Surrogate-model predictions

## m-HfO2, Na_Hf–N_O complex
surrogate HSE06 results
remark: shallow levels aren't counted
(0/−1) thermodynamic transition level above the valence band edge: 2.28 eV

## HfZrO4 (Pc), Lu_Hf–Fe_Hf complex, an ordered alloy
surrogate HSE06 results
remark: shallow levels aren't counted
(−3/−4) thermodynamic transition level above the valence band edge: 5.45 eV

## α-quartz SiO2 (P3221), Sc_Si–I_O complex
ML-HSE06 results
remark: shallow levels aren't counted
(0/−1) thermodynamic transition level above the valence band edge: 7.03 eV

## zinc-blende SiGe (F-43m), vanadium interstitial adjacent to germanium-site arsenic, an ordered alloy
ML-estimated HSE06 results
remark: shallow levels aren't counted
(+1/0) thermodynamic transition level above the valence band edge: 0.84 eV

## anatase (TiO2), Te_O–Nb_Ti complex
ML-estimated HSE06 results
remark: shallow levels aren't counted
(+8/+7) thermodynamic transition level above the valence band edge: 0.47 eV

## monoclinic ZrO2 (P21/c), Y on Zr's site next to a vacancy of Zr
ML-predicted HSE06 results
remark: shallow levels aren't counted
(−1/−3) thermodynamic transition level above the valence band edge: 2.14 eV

## wurtzite GaN (P63mc), Sb_Ga–Ni_Ga complex
surrogate HSE06 results
remark: shallow levels aren't counted
(+2/+1) thermodynamic transition level above the valence band edge: 0.13 eV

## wurtzite AlN (P63mc), C on N's site next to K on Al's site
ML-HSE06 results
remark: shallow levels aren't counted
(+1/−1) thermodynamic transition level above the valence band edge: 1.7 eV

## zinc-blende GaAs (F-43m), N_i–Te_As complex
ML-predicted HSE06 results
remark: shallow levels aren't counted
(+1/0) thermodynamic transition level above the valence band edge: 0.18 eV

## ZrSiO4 (I41/amd), H_i–Ga_Si complex
ML-HSE06 results
remark: shallow levels aren't counted
(0/−2) thermodynamic transition level above the valence band edge: 5.19 eV

## InGaZnO4 (P2/m), Ag on Ga's site next to Al on Ga's site, an ordered alloy
ML-HSE06 results
remark: shallow levels aren't counted
(+1/0) thermodynamic transition level above the valence band edge: 0.49 eV

## bixbyite In2O3, Ga_O–F_O complex
estimated HSE06 results
remark: shallow levels aren't counted
(+2/+1) thermodynamic transition level above the valence band edge: 1.81 eV

## theta-Al2O3, Fe_i–C_O complex
ML-HSE06 results
remark: shallow levels aren't counted
(+6/+4) thermodynamic transition level above the valence band edge: 0.43 eV

## ZB InP, V_In–As_P complex
ML-HSE06 results
remark: shallow levels aren't counted
(0/−1) thermodynamic transition level above the valence band edge: 0.58 eV

## 4H-SiC (P63mc), Au on C's site next to F on C's site
estimated HSE06 results
remark: shallow levels aren't counted
(+1/0) thermodynamic transition level above the valence band edge: 1.36 eV

## beta-Si3N4 (P63/m), S_N–La_Si complex
estimated HSE06 results
remark: shallow levels aren't counted
(+1/0) thermodynamic transition level above the valence band edge: 0.87 eV